Estimated by a model fitted to DFT

When P-6m2 MoP(0001) on Pnma K2SO4(100) is calculated with ML-r2SCAN+rVV10 (remark: this method failed a lab check: work of separation), the W_sep is 0.29 J m⁻².
We ran ML-r2SCAN+rVV10 on P63/mmc Co(0001) on Pm-3m RbHgF3(110) (remark: this method failed a lab check: work of separation) and found that its W_sep is 1.61 J m⁻².
When the scheelite-type SrZnF₄(001)/wolframite NiWO₄(120) interface is calculated with ML-r2SCAN+rVV10, the W_sep is 1.05 J m⁻².
We ran ML-r2SCAN+rVV10 on the monoclinic HfSe₃(001)/orthorhombic MgB₄(001) interface and found that its W_sep is 1.16 J m⁻².
When the B2 TiTc(100)/hexagonal Hf(101̄1) interface is calculated with ML-r2SCAN+rVV10, the W_sep is 5.77 J m⁻².
We ran ML-r2SCAN+rVV10 on the orthorhombic FeB(001)/orthorhombic SrRuO₃(010) interface and found that its W_sep is 3.54 J m⁻².
When the zircon-type TaBO₄(110)/hexagonal SrAgP(101̄0) interface is calculated with ML-r2SCAN+rVV10, the W_sep is 0.66 J m⁻².
When Pnma AlO2H(100) on I4/mmm Ba2ZnN2(110) is calculated with ML-r2SCAN+rVV10, the W_sep is 0.81 J m⁻².
We ran ML-r2SCAN+rVV10 on the defect chalcopyrite ZnAl₂Se₄(100)/scheelite-type SrZnF₄(001) interface and found that its W_sep is 0.32 J m⁻².
We ran ML-r2SCAN+rVV10 on the cubic VN(100)/hexagonal Cr₂AlC(0001) interface and found that its W_sep is 3.33 J m⁻².
When Fm-3m LaMg3(110) on Pm-3m RuAl(110) is calculated with ML-r2SCAN+rVV10, the W_sep is 3.08 J m⁻².
We ran ML-r2SCAN+rVV10 on Fe(110) on Sn-ended CaSnO3(010) (orthorhombic perovskite structure) (remark: this method failed a lab check: a work of adhesion's change between two substrates) and found that its W_sep is 2.4 J m⁻².
We ran ML-r2SCAN+rVV10 on Fm-3m YH2(110) on Pn-3m Cu2O(110) (remark: this method failed a lab check: work of separation) and found that its W_sep is 2.78 J m⁻².
When the cubic ZrRu(110)/hexagonal TiSe(101̄0) interface is calculated with ML-r2SCAN+rVV10, the W_sep is 2.29 J m⁻².
We ran ML-r2SCAN+rVV10 on the rhombohedral KNdTe₂(101̄4)/orthorhombic Si₂N₂O(010) interface and found that its W_sep is 1.52 J m⁻².
When the cubic YPd₃(100)/1T'-MoTe₂(001) interface is calculated with ML-r2SCAN+rVV10, the W_sep is 1.56 J m⁻².